# Properties predicted by machine learning for real and hypothetical materials

At the ML-RPBE level, the (201) surface plane of K₄AuCl₃ (space group Cmmm, no. 65) shows a RPBE adsorption energy of O of 1.84 eV.

At the ML-r2SCAN+rVV10 level, the (0001) surface plane of Zr₃Ti₃Zn₆O₂ (space group R3̄m, no. 166) shows an E_surf of 1.94 J m-2.

At the ML-r2SCAN level, ZrNb₂ (space group P3̄m1, no. 164) shows a ΔE_f of 0.10 eV atom⁻¹.

According to ML-r2SCAN, Zn₃MnVN₄ (space group P31m, no. 157) has a ΔE_f of -0.42 eV atom⁻¹.

At the ML-r2SCAN+U level, HfMn₄O₆ (space group Pnma, no. 62) shows a bulk modulus K of 141 GPa.

At the ML-r2SCAN level, NaLi₅Zn₃Se₆ (space group P31m, no. 157) shows a static k value of 10.6.

According to ML-HSE06 + SOC, an In₀.₆₂₅Al₀.₃₇₅As/In₀.₃₇₅Ga₀.₆₂₅P heterostructure grown on GaAs(110) (remark: this method failed a lab check) has a conduction band offset (second layer relative to the first layer) of 0.31 eV.

At the ML-r2SCAN level, LiSm₂YTe₅ (space group P2/c, no. 13) shows a ΔE_f of -1.63 eV atom⁻¹.

According to ML-r2SCAN+rVV10, In₂SbSeS (space group P3̄m1, no. 164) has an average electron effective mass of 0.118 m_0.

According to an ML model of a dielectric-dependent hybrid + SOC, β-AlGaO3/β-In0.5Ga1.5O3 on β-Ga2O3(−201) (remark: this method failed a lab check) has a valence band offset (first layer relative to the second layer) of -0.49 eV.

According to ML-r2SCAN, YCuSc₄S₈ (space group R3m, no. 160) (temperature: 300) has an average lattice thermal conductivity κ_L at 300 K without isotope scattering (Boltzmann transport equation, r2SCAN) of 3.13 W/m-K.

According to an ML model of a dielectric-dependent hybrid + SOC, a β-Al₀.₅Ga₁.₅O₃/β-Al₁.₅In₀.₅O₃ heterostructure grown on β-Al₀.₅Ga₁.₅O₃(2̄01) (remark: this method failed a lab check) has a conduction band offset (second layer relative to the first layer) of 0.59 eV.